Estimates, from a fitted model

Columns: ML-estimated room-temperature thermal conductivity [W m⁻¹ K⁻¹]; ML-estimated enthalpy of formation [eV/atom]
YBiO, 18, -2.31
KTbAg2TeSe2, 0.61, -1.10
BaYb2S4, 1.4, -2.29
TbGaO3, 5.7, -3.12
Zn0.97Cd0.03Se, 9, -0.85
NiGe3P4, 9, -0.22
Ca3PrRhO6, 1.8, -2.88
BaAg2SnTe4, 0.48, -0.64
LiTi6Bi8B3O29, 1.2, -2.32
SrReIrO6, 4.1, -1.80
MgCu3Re3PdF24, 1.4, -2.13
Cd0.7Zn0.3O, 6.2, -1.45
Ba0.15Sr0.85ZrO3 (Pnma, #62), 3.6, -3.68
TiAsSe3, 1.5, -0.76
Rb7Sn2I12Cl3, 0.37, -1.28
CsHgPS3, 0.53, -0.73